Crystal  Space group  Theory  Remark  Result
cadmium selenide/Ga₀.₇₅Al₀.₂₅Sb heterojunction grown on GaSb(001)  -  ML-HSE06 + spin-orbit coupling  this method failed a lab check  electron barrier from CdSe into Al₀.₂₅Ga₀.₇₅Sb 0.89 eV
monoclinic CaLaMnNbO₆  No. 4  ML-r2SCAN+U  -  effective mass of holes 8.4 mₑ
tetragonal Ti₆Mo₃Pd₄Pt₈Au₉  No. 123  ML-DFT (PBEsol)  -  intrinsic resistivity at 300 K 25.9 micro-ohm cm
Co6GaGe  P-6m2  ML-r2SCAN meta-GGA  -  plasma energy ħω_p (r2SCAN) 4.59 eV
monoclinic Mg₂Zr₆Ta₂IrRu₅(210) slab  No. 6  ML-r2SCAN meta-GGA  -  r2SCAN-calculated hydrogen adsorption energy ΔE_H -1.15 eV
orthorhombic nickel germanide (101)/tetragonal thallium indium diselenide (110) contact  -  ML-r2SCAN+rVV10 with HSE06 band edges  this method failed a lab check  E_c − E_F at the interface 0.13 eV
SiO₂/HfO₂ (amorphous, oxide dipole layer with P/Ta = 50/50)  -  ML-r2SCAN meta-GGA  a learned potential made the glass; this method failed a lab check; the HfO2 is largely crystalline  threshold-voltage change (ΔV_TH) -0.416 V
orthorhombic GaGeBr₃  No. 63  ML-HSE06 hybrid DFT  -  predicted band gap 2.36 eV
tetragonal HgCdTe₂(001) [zincblende (100)]/orthorhombic BaCu₂Se₂(001) interface  -  ML-r2SCAN+rVV10  this method failed a lab check  work of interfacial separation 0.70 J m-2
a-Si–Sb–Se (10 at.% Si, 47 at.% Sb and 43 at.% Se)  -  ML-r2SCAN+rVV10  a learned potential made the glass  formation energy -0.13 eV/atom
cubic SrTl(111)/cubic DyNiSb(110) contact  -  ML-r2SCAN+rVV10 with HSE06 band edges  this method failed a lab check; 4f levels left out  E_c − E_F at the interface 0.26 eV
orthorhombic SnGeIrPd₄Ru  No. 51  ML-DFT (PBEsol)  -  intrinsic resistivity at 300 K 36.7 micro-ohm cm
triclinic C₄H₂₀N₁₈O₂  No. 2  ML-HSE06 hybrid DFT  -  electronic part of the relative permittivity (ε_el) 2.65
In₀.₃₁₂₅Ga₀.₆₈₇₅As₀.₂₅Sb₀.₇₅/Al₀.₈₁₂₅In₀.₁₈₇₅As heterojunction grown on GaSb(001)  -  ML-HSE06 + spin-orbit coupling  this method failed a lab check  hole barrier from In₀.₃₁₂₅Ga₀.₆₈₇₅As₀.₂₅Sb₀.₇₅ into In₀.₁₈₇₅Al₀.₈₁₂₅As 0.68 eV
trigonal Rb₃I₂Cl  No. 164  ML-r2SCAN meta-GGA  -  rigidity modulus 5.9 GPa
Ag host with Mg solute at T = 700 K  -  ML-r2SCAN meta-GGA  -  GB segregation free energy -0.13 eV